| formula | space group | system | theory | remark | result |
|---|---|---|---|---|---|
| rhombohedral BaGeF6 (11-20) on top of trigonal La2O2S (0001) | - | - | ML-r2SCAN+rVV10 with HSE06 band edges | - | valence band step from La2O2S to BaGeF6 -4.8 eV |
| CdMgSi2As4 | No. 7 | arsenic-on-silicon antisite defect (AsSi), in the growth regime where the defect forms most readily | ML-r2SCAN+rVV10 with HSE06 band edges | further charges may be stable | defect formation enthalpy with the Fermi energy at midgap 1.1 eV |